formula & symmetry & theory & electron effective mass m* [m_e] \\
\hline
BiCoO3 & Pnma & ML-r2SCAN+U & 5.1 \\